Surrogate-model predictions

According to surrogate r²SCAN+rVV10, trigonal HfTe2(0001) on top of cubic YPt3(100) has an interfacial work of separation of 1.36 J/m^2.
According to surrogate r²SCAN+rVV10, the Hf(0001)/Li-terminated LiAlO2(101) interface (remark: this method failed a lab check: a work of adhesion's change between two substrates) has an interfacial work of separation of 1.46 J/m^2.
At the surrogate r²SCAN+rVV10 level, Pm-3m BaNbO3(100) on Pm-3m LuPd(110) shows an interfacial work of separation of 1.82 J/m^2.
According to surrogate r²SCAN+rVV10, tetragonal Hf5Te4(110) on top of cubic ZrO2(110) (remark: this method failed a lab check: work of separation) has an interfacial work of separation of 1.23 J/m^2.
At the surrogate r²SCAN+rVV10 level, hexagonal LaGa2(10-12) on top of L12 VRh3(100) shows an interfacial work of separation of 3.38 J/m^2.
At the surrogate r²SCAN+rVV10 level, hexagonal Hf(10-10) on top of rhombohedral KErS2(0001) (remark: this method failed a lab check: work of separation) shows an interfacial work of separation of 0.34 J/m^2.
At the surrogate r²SCAN+rVV10 level, Fd-3m LaNi2(100) on P63/mmc V2GaC(0001) shows an interfacial work of separation of 3.73 J/m^2.
At the surrogate r²SCAN+rVV10 level, I4/m Ti4O5(101) on Pm-3m LiTl(110) shows an interfacial work of separation of 1.91 J/m^2.
At the surrogate r²SCAN+rVV10 level, hexagonal Pd2Si(10-10) on top of hexagonal Be(10-11) shows an interfacial work of separation of 3.27 J/m^2.
At the surrogate r²SCAN+rVV10 level, tetragonal Zr3Te(110) on top of rhombohedral CdCN2(01-12) (remark: this method failed a lab check: work of separation) shows an interfacial work of separation of 2.7 J/m^2.
According to surrogate r²SCAN+rVV10, the Sr(001)/Ni2Si(101) interface (remark: this method has passed no lab check, and failed one on pairs that react) has an interfacial work of separation of 2.1 J/m^2.
At the surrogate r²SCAN+rVV10 level, tetragonal RbN3(100) on top of β-Zr2N2S(0001) shows an interfacial work of separation of 0.53 J/m^2.
According to surrogate r²SCAN+rVV10, CsCl-type NdZn(110) on top of face-centered cubic Ag(111) has an interfacial work of separation of 2.09 J/m^2.
At the surrogate r²SCAN+rVV10 level, cubic GaSb(111)B on top of trigonal MgBe2N2(0001) shows an interfacial work of separation of 0.45 J/m^2.
According to surrogate r²SCAN+rVV10, the Au(001)/VSi2(0001) interface (remark: this method has passed no lab check, and failed one on pairs that react) has an interfacial work of separation of 2.62 J/m^2.
According to surrogate r²SCAN+rVV10, cubic LaH2(111) on top of orthorhombic PtSi(100) has an interfacial work of separation of 2.71 J/m^2.
According to surrogate r²SCAN+rVV10, orthorhombic BiInO3(100) on top of cubic Lu2Ti2O7(110) has an interfacial work of separation of 1.19 J/m^2.
At the surrogate r²SCAN+rVV10 level, monoclinic TaTe2(20-1) on top of cubic PbSe(110) (remark: this method failed a lab check: work of separation) shows an interfacial work of separation of 0.44 J/m^2.
At the surrogate r²SCAN+rVV10 level, I41/amd YSi2(001) on P4/mmm MnGa(001) shows an interfacial work of separation of 3.86 J/m^2.
At the surrogate r²SCAN+rVV10 level, fcc Cu(110) on top of α-Ga(111) shows an interfacial work of separation of 2.68 J/m^2.
According to surrogate r²SCAN+rVV10, Al(111) on SnO2(101) (rutile structure) (remark: this method failed a lab check: a work of adhesion's change between two substrates) has an interfacial work of separation of 3.51 J/m^2.
At the surrogate r²SCAN+rVV10 level, rhombohedral MoS2(0001) on top of cubic Xe(111) shows an interfacial work of separation of 0.15 J/m^2.
According to surrogate r²SCAN+rVV10, cubic Laves phase ScNi2(111) on top of rock-salt PaAs(100) has an interfacial work of separation of 3.22 J/m^2.
According to surrogate r²SCAN+rVV10, WC-type ZrTe(10-10) on top of pyrite-type PdAs2(100) has an interfacial work of separation of 0.74 J/m^2.
At the surrogate r²SCAN+rVV10 level, tetragonal Ni3P(101) on top of β′-NbRu(110) shows an interfacial work of separation of 4.42 J/m^2.
According to surrogate r²SCAN+rVV10, tetragonal Nb5Ge3(110) on top of spinel MgSc2S4(100) (remark: this method failed a lab check: work of separation) has an interfacial work of separation of 2.56 J/m^2.
According to surrogate r²SCAN+rVV10, MAX-phase Ti2AlN(0001) on top of tetragonal Ba2ZrO4(110) (remark: this method failed a lab check: work of separation) has an interfacial work of separation of 1.86 J/m^2.
According to surrogate r²SCAN+rVV10, Pm-3m FeNi3(111) on Pm-3m SrTl(111) has an interfacial work of separation of 2.15 J/m^2.
At the surrogate r²SCAN+rVV10 level, CaCu5-type ThIr5(10-10) on top of α-V3S(110) shows an interfacial work of separation of 4.31 J/m^2.
According to surrogate r²SCAN+rVV10, rhombohedral SbI3(0001) on top of rhombohedral TlSbTe2(0001) has an interfacial work of separation of 0.24 J/m^2.
According to surrogate r²SCAN+rVV10, bcc K(110) on top of Chevrel-phase Mo3Te4(10-11) has an interfacial work of separation of 1.17 J/m^2.
At the surrogate r²SCAN+rVV10 level, hexagonal Zr5Al3C(10-10) on top of orthorhombic CaTiO3(010) (remark: this method failed a lab check: work of separation) shows an interfacial work of separation of 2.06 J/m^2.